Estimated by a model fitted to DFT

Pt3Si(10-1)/GeSe(001) interface by surrogate r2SCAN+rVV10 (remark: this method failed a lab check: work of separation) -> work of separation 1.2 J/m²
MnPt(110)/KErTe2(10-14) interface by surrogate r2SCAN+rVV10 (remark: this method failed a lab check: work of separation) -> work of separation 1.3 J/m²